{"compound": "monoclinic K9Co7O16", "space_group": "#3", "method": "ML-r2SCAN+U shifted to the HSE06 gap", "refractive index at 589 nm for light polarized along c": 2.13}
{"compound": "orthorhombic Ag3TaS4", "space_group": "#62", "method": "ML-r2SCAN+rVV10 shifted to the HSE06 gap", "refractive index at 589 nm for light polarized along c": 2.70}